Output of a DFT surrogate.

According to ML-r2SCAN+rVV10, C12H20Cl2ORuS (space group P-1) has an effective mass (holes) of 22.7 mₑ.